Machine-learning estimates for known or invented materials (not calculations)

ML-r2SCAN meta-GGA run on HfGe2N4 in C2/m, #12 finished: bulk modulus = 133 GPa
ML-r2SCAN meta-GGA run on HfNi3Ga2 in P63/mmc finished: bulk modulus = 172 GPa